ML estimates for real and hypothetical materials (not calculations)

When the Rb4HgP2S8 (001) surface (space group P-1, no. 2) is calculated with ML-r2SCAN+rVV10, the ionization energy is 4.79 eV.
We ran ML-DFT (r2SCAN) on the (101) facet of lithium titanium nitride (Li2TiN2) (space group I4_1/acd, no. 142) and found that its ionization energy is 3.79 eV.
We ran ML-DFT (r2SCAN) on the trigonal iron thiogallate (0001) surface and found that its ionization energy is 4.34 eV.
We ran ML-r2SCAN+U on the (010) facet of cesium manganese fluoride (Cs2Mn3F8) (space group P2, no. 3) and found that its ionization energy is 4.65 eV.
When the (110) surface of Ce2SiO6 (space group Immm) is calculated with ML-DFT (r2SCAN), the ionization energy is 6.92 eV.
When the HAlSn2 (100) surface (space group Pca2_1, no. 29) is calculated with ML-DFT (r2SCAN), the ionization energy is 4.61 eV.
When the (100) facet of thulium copper molybdenum oxide (TmCuMo2O8) (space group C2/c, no. 15) is calculated with ML-r2SCAN+U (remark: 4f levels left out), the ionization energy is 5.35 eV.
We ran ML-DFT (r2SCAN) on the (130) facet of barium copper lutetium selenide (BaCuLuSe3) (space group Cmcm, no. 63) and found that its ionization energy is 4.08 eV.